Zn2MoO5 (Ama2) by ML-r2SCAN => estimated volume deformation potential of the band gap a_V 2.89 eV
monoclinic Ti4La4CaO15 (Pm) by ML-r2SCAN => estimated volume deformation potential of the band gap a_V -0.60 eV
monoclinic GdAgS2O8 (P2_1/m) by ML-r2SCAN => estimated volume deformation potential of the band gap a_V -0.94 eV
HfLa2Ti2N6 (I4/mmm) by ML-r2SCAN => estimated volume deformation potential of the band gap a_V 0.80 eV
cubic Bi7Ba15P3 (Fd-3) by ML-r2SCAN+rVV10 => estimated volume deformation potential of the band gap a_V -0.56 eV
triclinic ScPSe3S (P-1) by ML-r2SCAN+rVV10 => estimated volume deformation potential of the band gap a_V 1.76 eV
Li4NiSi2S7 (F-43m) by ML-r2SCAN => estimated volume deformation potential of the band gap a_V 0.90 eV
orthorhombic MgBa3Si2 (Ibam) by ML-r2SCAN => estimated volume deformation potential of the band gap a_V 1.90 eV
trigonal cesium hexafluorotitanate (P-3m1) by ML-r2SCAN => estimated volume deformation potential of the band gap a_V -0.30 eV
hexagonal Sb3MgCrS7 (P6_3) by ML-r2SCAN => estimated volume deformation potential of the band gap a_V 2.09 eV
tetragonal DyKSe4 (P4/nbm) by ML-r2SCAN (remark: 4f levels left out) => estimated volume deformation potential of the band gap a_V 0.62 eV
orthorhombic CaZn3C4O12 (Pccm) by ML-r2SCAN => estimated volume deformation potential of the band gap a_V -2.04 eV
trigonal Ce2InYO8 (P-3m1) by ML-r2SCAN+U => estimated volume deformation potential of the band gap a_V -2.41 eV
rhombohedral RhS6Br3 (R-3c) by ML-r2SCAN+rVV10 => estimated volume deformation potential of the band gap a_V 1.17 eV
B10H18CaF2N2O4 (P21/c) by ML-r2SCAN+rVV10 => estimated volume deformation potential of the band gap a_V -0.72 eV
tetragonal TaLaAgKO5 (P4/nmm) by ML-r2SCAN => estimated volume deformation potential of the band gap a_V 0.51 eV
triclinic Sr6Sb2O11 (P1) by ML-r2SCAN => estimated volume deformation potential of the band gap a_V -5.41 eV
tetragonal Cu16B15PS32 (P-4) by ML-r2SCAN => estimated volume deformation potential of the band gap a_V 0.93 eV
InVF4 (C2/c) by ML-r2SCAN+U => estimated volume deformation potential of the band gap a_V 3.45 eV
rhombohedral VLa2ZnO6 (R-3) by ML-r2SCAN+U => estimated volume deformation potential of the band gap a_V 1.08 eV
tetragonal Sr3GeO5 (P4/ncc) by ML-r2SCAN => estimated volume deformation potential of the band gap a_V -2.55 eV
KNaLi2Zr2Cl12 (P-31c) by ML-r2SCAN+rVV10 => estimated volume deformation potential of the band gap a_V 0.29 eV
SnFe2O6Sc2 (P21/c) by ML-r2SCAN+rVV10 => estimated volume deformation potential of the band gap a_V 0.54 eV
KClO3 (R3m) by ML-r2SCAN => estimated volume deformation potential of the band gap a_V 2.08 eV